Machine-learning estimates, not calculations

surrogate hybrid DFT (HSE06) predicts that Br on Te's site next to Ga on Zn's site in ZnTe (space group F-43m) has a binding energy (positive if they attract) (Br_Te(+1) + Ga_Zn(+1) → Br_Te–Ga_Zn(+2)) of -0.21 eV.
ML-hybrid DFT (HSE06) predicts that phosphorus-site sulfur next to a nickel interstitial defect in InP has a binding energy (positive if they attract) (S_P(+1) + Ni_i(0) → S_P–Ni_i(+1)) of 0.04 eV.
ML-predicted hybrid DFT (HSE06) gives tin-site niobium next to tin-site phosphorus in tetragonal OSn a binding energy (positive if they attract) (Nb_Sn(+1) + P_Sn(+1) → Nb_Sn–P_Sn(+2)) of -0.03 eV.
estimated DFT (r2SCAN) gives nitrogen diffusing interstitially in O$_2$Zr (space group P2$_1$/c) (monoclinic, q = +1) a migration barrier of 2.32 eV.
ML-predicted hybrid DFT (HSE06) gives a substitutional selenium impurity next to a substitutional silicon impurity in cubic diamond (C) (remark: shallow levels aren't counted) a transition level above valence band (+1/0) of 3.26 eV.
estimated hybrid DFT (HSE06) predicts that aluminum-site rhenium next to an aluminum vacancy in AlN has a binding energy (positive if they attract) (Fermi level at the valence band's top) of -0.54 eV.
ML-predicted hybrid DFT (HSE06) predicts that oxygen-site arsenic next to germanium-site gallium in alpha-quartz GeO$_2$ (remark: shallow levels aren't counted) has a transition level above valence band (-1/-2) of 4.6 eV.
ML-hybrid DFT (HSE06) predicts that oxygen-site fluorine next to a copper interstitial defect in m-HfO$_2$ (remark: shallow levels aren't counted) has a transition level above valence band (0/-2) of 5.37 eV.
ML-estimated hybrid DFT (HSE06) gives tungsten-site zirconium next to a sodium interstitial defect in 2H-S$_2$W (remark: shallow levels aren't counted) a transition level above valence band (0/-1) of 0.1 eV.
ML-predicted hybrid DFT (HSE06) gives silicon-site sodium next to silicon-site tin in α-quartz O$_2$Si (remark: shallow levels aren't counted) a transition level above valence band (+1/0) of 1.63 eV.
surrogate hybrid DFT (HSE06) gives Cu on Zr's site next to Si on Zr's site in HfZrO4 (space group Pc) (an ordered alloy) (remark: shallow levels aren't counted) a transition level above valence band (-1/-2) of 1.92 eV.
estimated DFT (r2SCAN) predicts that strontium diffusing interstitially in SeZn (q = +2) has a migration barrier of 1.18 eV.